Estimates only: a machine-learned model predicted what each named method would give, and no value below is a calculation or measurement. Some random noise has been added.

In the estimated r²SCAN description of one Bi atom in place of a host Si atom at the interface of Si (111) with an overlayer of WGe₂ (remark: an idealized interface), the segregation energy is -1.0 eV.
Note that the estimated r²SCAN bulk-to-interface transfer energy (dopant energy at the best interface site minus that in the semiconductor) for the TiNi₂Ga/Si (111) heterointerface hosting substitutional Ga on the Si site (remark: an idealized interface) is -0.9 eV.
Estimated r²SCAN predicts the energy of segregation (dopant at the optimal interface site minus dopant in the semiconductor) for the N-on-Ge substitution in the interfacial region of amorphous Al₂Si₂O₇/Ge (001) (remark: an idealized interface; a learned potential made the glass) to be about -1.4 eV.
If you need the segregation energy (negative when the best interface site is more stable than a site inside the semiconductor) for one Sn atom in place of a host Si atom in the interfacial region of ZrSi/Si (110) (remark: an idealized interface), estimated r²SCAN gives 0.11 eV.
Estimated r²SCAN puts the segregation energy (dopant energy at the best interface site minus that inside the semiconductor) for the B_i defect at the SiGe (001) face beneath a layer of Hf₂Si (remark: an idealized interface) at -3.8 eV.
